Estimates, from a fitted model

Columns: ML-estimated formation enthalpy [eV/atom]; ML-estimated maximum zone-centre phonon frequency [THz]
Pt2F3 (platinum fluoride), -0.9 15.0
Co2O18Sn3Tm2Zn6, -2.1 21.3
Rb2LiInF6 (rubidium lithium indium fluoride), -3.0 15.3
Ge6W23, 0.01 8.05
LaO2 (lanthanum oxide), -3.3 20.7
V2Co5, -0.12 8.53
AgSe (silver selenide), -0.10 6.01
trigonal Ir4TiSe7 (iridium titanium selenide) (#164), -0.55 8.63
Na4Se9Te2Y6, -1.9 6.57
Ga3Ge5 (gallium germanide), -0.02 7.64
MoO9Se2, -1.0 32.2
ReBr4 (rhenium bromide), -0.47 8.70
La6Cr8O33 (lanthanum chromium oxide), -2.5 29.0
NbCs3Cd3Cl14 (niobium cesium cadmium chloride), -1.7 9.78
ReO4 (rhenium oxide), -1.4 32.3
La-W compound La3W, 0.10 4.18
Gd-Ho-Sn-Pd compound GdHoSn3Pd, -0.9 5.91
FeH3O3, -1.3 97.9
PtPbF4 (platinum lead fluoride), -1.8 15.5
Ce3ZrTe8 (cerium zirconium telluride), -1.4 5.41
LiGaH4 (lithium gallium hydride), -0.14 57.0
Li0.94V0.06HF2, -2.4 52.0
Cr-In-Co compound CrInCo2, 0.04 7.09
CsFe4HO7, -1.7 41.1
FeH2 (iron hydride), 0.00 49.2
Ba2PbS4, -1.5 10.7
Cl4ILaNb, -1.9 10.4
Mg2NiMoO6 (magnesium nickel molybdenum oxide), -2.3 24.3
tetragonal GeSi2 (#136), -0.05 14.7
tetragonal Ce2GeO2 (#139), -2.8 12.5
CuGa2O4 (copper gallium oxide), -1.9 21.7
Mn3N (manganese nitride), -0.31 17.1